Surrogate-model predictions

[surrogate HSE06] monoclinic HfO2 in P21/c, Be on Hf's site next to La on Hf's site: pair binding energy (positive means attraction) for Be_{Hf}^{×} + La_{Hf}′ ⇌ (Be_{Hf}–La_{Hf})′ = 1.64 eV
[estimated HSE06] monoclinic ZrO2 in P21/c, Ca on Zr's site next to Mg on Zr's site (remark: shallow levels aren't counted): (−2/0) CTL above the VBM = 1.33 eV
[ML-r²SCAN] ordered zinc-blende Si0.5Ge0.5, Co hopping between interstitial positions, charge state 0: migration barrier = 0.42 eV
[ML-estimated r²SCAN] zinc-blende ZnSe, Pd hopping between interstitial positions, charge state +2: migration barrier = 0.58 eV
[surrogate HSE06] α-quartz SiO2 in P3221, Al on Si's site next to Y on Si's site: pair binding energy (positive means attraction) for Al_{Si}^{•} + Y_{Si}^{•} ⇌ (Al_{Si}–Y_{Si})^{••} = 1.41 eV
[ML-predicted HSE06] SrTiO3 in I4/mcm, I migration by the vacancy mechanism, tetragonal, on O's site, paired with a vacancy of O, charge +1: migration barrier = 2.39 eV
[ML-estimated HSE06] cubic Y2O3, complex formed by a Ba-for-Y substitution and interstitial Be: pair binding energy (positive means attraction) for Ba_{Y}′ + Be_{i}^{×} ⇌ (Ba_{Y}–Be_{i})′ = 0.18 eV
[ML-predicted HSE06] rutile SnO2 in P42/mnm, Y on Sn's site next to interstitial Cu (remark: shallow levels aren't counted): (+1/+2) CTL above the VBM = 0.57 eV
[surrogate HSE06] ordered Hf0.5Zr0.5O2 in Pc, complex formed by an In-for-Zr substitution and a Ti-for-Hf substitution, compositionally ordered alloy (remark: shallow levels aren't counted): (−2/−1) CTL above the VBM = 3.91 eV
[ML-HSE06] fluorite CeO2, complex formed by interstitial H and interstitial Li: pair binding energy (positive means attraction) for neutral defects = 0.22 eV
[surrogate HSE06] InGaZnO4 in P2/m, Y on In's site next to interstitial O, an ordered alloy (remark: shallow levels aren't counted): (−2/0) CTL above the VBM = 2.68 eV
[ML-HSE06] diamond-cubic Ge in Fd-3m, Zn on Ge's site next to interstitial vanadium (V, which isn't a vacancy) (remark: shallow levels aren't counted): (0/+1) CTL below the CBM = 0.67 eV
[ML-HSE06] zinc-blende GaAs, complex formed by an Ag-for-Ga substitution and Ga on the As site: pair binding energy (positive means attraction) for Ag_{Ga}′ + Ga_{As}^{×} ⇌ (Ag_{Ga}–Ga_{As})′ = 1.01 eV
[ML-predicted HSE06] 2H-WS2 in P6_3/mmc, complex formed by a F-for-S substitution and interstitial N (remark: shallow levels aren't counted): (−1/0) CTL above the VBM = 1.25 eV
[estimated HSE06] diamond cubic Si in Fd-3m, Au on Si's site next to Mg on Si's site: pair binding energy (positive means attraction) for Au_{Si}^{•} + Mg_{Si}^{×} ⇌ (Au_{Si}–Mg_{Si})^{•} = 2.06 eV
[estimated HSE06] anatase TiO2, Ta hopping between interstitial positions, charge state +2: migration barrier = 1.71 eV
[ML-estimated HSE06] beta-Si3N4, complex formed by a P-for-N substitution and a Ti-for-Si substitution: pair binding energy (positive means attraction) for P_{N}^{×} + Ti_{Si}′ ⇌ (P_{N}–Ti_{Si})′ = 0.16 eV
[surrogate HSE06] MgO in Fm-3m, complex formed by a B-for-Mg substitution and interstitial N: pair binding energy (positive means attraction) for EF at the CBM = 2.38 eV
[ML-predicted HSE06] hexagonal GaN, complex formed by a N-site vacancy and interstitial Ni (remark: shallow levels aren't counted): (0/+1) CTL above the VBM = 2.52 eV
[estimated HSE06] 2H-WSe2 in P6_3/mmc, complex formed by an O-for-Se substitution and a Zn-for-W substitution (remark: shallow levels aren't counted): (−3/−2) CTL above the VBM = 1.21 eV
[surrogate HSE06] hexagonal BN, complex formed by a W-for-B substitution and interstitial Cu: pair binding energy (positive means attraction) for W_{B}^{×} + Cu_{i}′ ⇌ (W_{B}–Cu_{i})′ = 2.2 eV
[ML-estimated HSE06] bixbyite In2O3 in Ia-3, Sr on In's site next to interstitial vanadium (V, which isn't a vacancy): pair binding energy (positive means attraction) for neutral defects = 2.83 eV
[ML-r²SCAN] hexagonal La2O3, Ag hopping between interstitial positions, charge state +2: migration barrier = 1.12 eV
[ML-HSE06] wurtzite ZnO in P63mc, P on O's site next to Sn on Zn's site: pair binding energy (positive means attraction) for P_{O}′ + Sn_{Zn}^{••} ⇌ (P_{O}–Sn_{Zn})^{•} = 1.64 eV